Learned estimates of DFT results for real and hypothetical materials.

Formula; Space group; Theory; Result
Cs2CaSnO4; I-4; ML-r2SCAN meta-GGA; hole mass 6.4 m_e
Ba6CoRu6O17F4; P-1; ML-r2SCAN+U; hole mass 8.1 m_e
orthorhombic sodium bismuth disulfide; Amm2, No. 38; ML-r2SCAN meta-GGA; hole mass 0.47 m_e
Zn4S3Cl2; Pmn21; ML-r2SCAN+rVV10; hole mass 1.07 m_e
triclinic TaTi9PtRhO21; P1, No. 1; ML-r2SCAN+U; hole mass 10.8 m_e
hexagonal Sr3Te2O3Pb4; P63, No. 173; ML-r2SCAN meta-GGA; hole mass 0.59 m_e
AgNb2O6; Pbcn; ML-r2SCAN meta-GGA; hole mass 4.5 m_e
monoclinic C14H10IN; Cm, No. 8; ML-r2SCAN+rVV10; hole mass 6.0 m_e
trigonal MgSnI4; P-3m1, No. 164; ML-r2SCAN meta-GGA; hole mass 1.19 m_e
triclinic Na2LaYSe4; P1, No. 1; ML-r2SCAN meta-GGA; hole mass 1.06 m_e
tetragonal CrSnTiO6; P42nm, No. 102; ML-r2SCAN+U; hole mass 2.63 m_e
monoclinic Bi8H4N16O2; P21/c, No. 14; ML-r2SCAN+rVV10; hole mass 1.12 m_e
orthorhombic Na2ZnSn2O6; Fdd2, No. 43; ML-r2SCAN meta-GGA; hole mass 4.8 m_e
monoclinic Ba2MgGa2As4; C2/m, No. 12; ML-r2SCAN+rVV10; hole mass 0.58 m_e
tetragonal KLi2I3; P-4m2, No. 115; ML-r2SCAN+rVV10; hole mass 1.75 m_e
ScU3O10; P42/m; ML-r2SCAN+U; hole mass 29.7 m_e
orthorhombic GdO(BrO3); Aem2, No. 39; ML-r2SCAN+rVV10; hole mass 2.30 m_e
orthorhombic Rb3CuO2F2; Cmcm, No. 63; an ML model of a calculation of effective masses (r2SCAN on HSE06's structure, without spin-orbit coupling); mean hole mass 6.2 mₑ
orthorhombic Sr2ZnTe3; Pnma, No. 62; ML-r2SCAN meta-GGA; hole mass 0.73 m_e
monoclinic HgBi3As9Br2O24; P21, No. 4; ML-r2SCAN+rVV10; hole mass 4.9 m_e
monoclinic Ge3N2O3; P21/c, No. 14; ML-r2SCAN+rVV10; hole mass 2.58 m_e
orthorhombic Ba2S3; Pnma, No. 62; an ML model of a calculation of effective masses (r2SCAN on HSE06+D3's structure, without spin-orbit coupling); mean hole mass 1.69 mₑ
SrSc2Se4; Cccm; ML-r2SCAN+rVV10; hole mass 0.59 m_e
monoclinic Ca2Y7ScTe14; C2/c, No. 15; ML-r2SCAN meta-GGA; hole mass 0.54 m_e